LiRbLaTe4 (space group P4/nmm) by ML-HSE06 → estimated band-gap energy 0.00 eV
Ti3Ga2N2 (space group I4/mmm) by ML-r2SCAN → estimated band-gap energy 0.00 eV
NaMnAlO4 (space group Pmmn) by ML-r2SCAN → electron band mass 2.23 m0
KLiGa2S4 (space group Cm) by ML-r2SCAN → bulk modulus B_0 33.3 GPa
IrISe4 in bilayer form by ML-r2SCAN+rVV10 (remark: this method failed a lab check) → interlayer separation energy 0.316 J/m2
ZnSiAs2 (space group I-42d), (110) surface, from the bulk band edges by ML-HSE06 → valence band maximum below the vacuum level 5.40 eV
Na3POSe3 (space group Cmc21) by ML-r2SCAN (remark: without LO-TO splitting) → maximum zone-center phonon frequency (no LO-TO splitting) 1068 1/cm
RuV2F6 (space group P3m1) by ML-r2SCAN+U → shear modulus 22.5 GPa
Zr8Co12RuAu3 (space group P6/mmm) by ML-r2SCAN, quasi-harmonic to first order → average linear CTE at room temperature (r2SCAN) 9.7 ppm/K
1L-WSSe (Se side down) in contact with PdBi2 by ML-r2SCAN+rVV10 → work of adhesion W_adh for rigid separation 0.33 J/m2
1L-h-BN in contact with Ag (110) by ML-r2SCAN+rVV10 → work of adhesion W_adh for rigid separation 0.39 J/m2
YZn11Ge (space group C2/m) by ML-r2SCAN → Drude plasma frequency 5.44 eV